Surrogate-model predictions

compound	space group	case	theory	remark	result
4H-carborundum	-	(Cl_i–Ga_Si) defect complex	ML-HSE06	-	E_bind for Ga_Si⁻ + Cl_i⁺ -> (Ga_Si–Cl_i)⁰ (> 0 is attractive) 0.83 eV
alpha-Al2O3	R-3c	Cl on O's site next to Fe on Al's site	ML-predicted HSE06	shallow levels aren't counted	(2+/+) level relative to the valence band maximum 0.74 eV
monoclinic HfO2	P21/c	Nb on Hf's site next to interstitial F	estimated HSE06	-	E_bind for Nb_Hf⁰ + F_i⁻ -> (Nb_Hf–F_i)⁻ (> 0 is attractive) 0.14 eV
zirconium(IV) oxide (ZrO2)	P4_2/nmc	tin interstitial migration, tetragonal, 4+ charge state	ML-r2SCAN	-	migration barrier 2.7 eV